A fitted model's guesses for real and hypothetical materials.

We ran ML-r²SCAN+rVV10 on AgMg(110) on MoN-ended MoN(11−20) (δ-MoN structure) (remark: this method failed a lab check) and found that its ideal work of separation (W_sep) is 2.31 J/m2.